Surrogate-model predictions

Q: What does surrogate HSE06 give for Si on O's site next to Zr on Al's site in α-Al2O3?
A: The binding energy of the pair in charge state +2 is 0.37 eV.

Q: What does ML-predicted HSE06 give for Mn on Ga's site next to Mn on Ga's site in wurtzite GaN?
A: The binding energy of the complex formed via Mn_Ga(+1) + Mn_Ga(+1) → Mn_Ga–Mn_Ga(+2) is 0.15 eV.

Q: What does ML-HSE06 give for the nearest-neighbour pair of C at a site normally held by Hf and Mn on the Hf sublattice in monoclinic HfO2 (remark: shallow levels aren't counted)?
A: The transition level above valence band (-1/-2) is 2.79 eV.

Q: What does surrogate HSE06 give for a N atom occupying an O site paired with a Cl atom at an interstitial site in quartz-type GeO2 (remark: shallow levels aren't counted)?
A: The ε(+2/+1) referenced to the valence band edge is 0.65 eV.

Q: What does ML-estimated HSE06 give for interstitial Bi atoms in the +3 charge state in Si (diamond-cubic)?
A: The migration barrier is 1.45 eV.

Task: estimate the ML-predicted HSE06 result for Be at a site normally held by Sc next to Li at a site normally held by Sc in cubic Sc2O3.
Answer: pair binding energy (Be_Sc(-1) + Li_Sc(0) → Be_Sc–Li_Sc(-1)) 1.24 eV

Task: estimate the estimated HSE06 result for Mg occupying one Y site immediately neighbouring the Fe-on-Y substitution in bixbyite Y2O3 (remark: shallow levels aren't counted).
Answer: transition level above valence band (+1/0) 0.96 eV

Q: What does estimated HSE06 give for the 1NN complex of the Pd_C substitutional defect with the B-on-Si substitution in 3C-SiC?
A: The binding energy (positive if they attract) (B_Si(-1) + Pd_C(+2) → B_Si–Pd_C(+1)) is 2.92 eV.

Task: estimate the surrogate HSE06 result for a nearest-neighbor pair of interstitial Fe and substitutional Ti on the Ga sublattice in zinc-blende GaP.
Answer: binding energy when E_F lies at the valence band's top -0.22 eV

Task: estimate the ML-estimated HSE06 result for one P atom in place of a host Zr atom and the N-on-O substitution on neighbouring sites in monoclinic ZrO2.
Answer: binding energy associated with N_O(-1) + P_Zr(-1) → N_O–P_Zr(-2) 0.22 eV

Task: estimate the ML-estimated HSE06 result for a complex of As at a site normally held by Si and K at an interstitial site at nearest-neighbour separation in low quartz (SiO2).
Answer: neutral complex dissociation energy 4.86 eV

Q: What does ML-HSE06 give for the Cl_Se-Mo_Zn complex in cubic ZnSe?
A: The fixed-charge binding energy for Cl_Se(+1) + Mo_Zn(0) → Cl_Se–Mo_Zn(+1) is 0.4 eV.

Q: What does ML-HSE06 give for Zr substituting for La beside Fe in place of one La atom in hexagonal La2O3?
A: The binding energy, neutral complex from neutral partners is 2.4 eV.

Q: What does ML-predicted HSE06 give for the H_i-Mn_i complex in β-Ga2O3 (C2/m)?
A: The complex binding energy for total charge +2 is -0.11 eV.

Task: estimate the ML-HSE06 result for F at an O site paired with a Na interstitial in rutile SnO2 (P42/mnm).
Answer: binding energy in the neutral charge state -0.32 eV

Task: estimate the surrogate HSE06 result for an extra F atom between lattice sites immediately neighbouring Al on the Zr sublattice in HfZrO4 (Pc) (an ordered alloy).
Answer: reaction energy gain for Al_Zr(-1) + F_i(-1) → Al_Zr–F_i(-2) 0.19 eV